ML estimates for possibly hypothetical materials (not first-principles results)

Q: What does ML-r²SCAN give for NiPt3Ta16 [P1]?
A: The plasma frequency is 2.51 eV.

Task: estimate the ML-r²SCAN result for Mn6CoRh [P4/mmm].
Answer: plasma frequency 3.40 eV

Q: What does ML-r²SCAN give for AlNi2Sc2 [P4/mbm]?
A: The plasma frequency is 4.07 eV.

Task: estimate the ML-r²SCAN result for Al2MgNi3SbTa [P-6m2].
Answer: plasma frequency 3.20 eV